Approximate values from a learned model for real and hypothetical materials

Crystal	Symmetry	System	Method	Remark	Result
double perovskite lanthanum magnesium titanate	-	N_O defect	ML-HSE06	further charges may be stable	acceptor ionization energy (0/−) 1.8 eV
monoclinic La6Bi2SSe3	C2/m, monoclinic	-	ML-r2SCAN+rVV10	-	shear elastic modulus 36 GPa
orthorhombic TiSi(001)/hexagonal CdSe(11-20)	-	-	ML-r2SCAN+rVV10 with HSE06 band edges	this method failed a lab check	n-SBH -0.1 eV
monoclinic Sc6As5P	C2/m, monoclinic	one phosphorus and one scandium atom with their lattice sites swapped, charge: 0	ML-r2SCAN+rVV10	-	formation energy of a pair of neighbouring anti-site defects 7.2 eV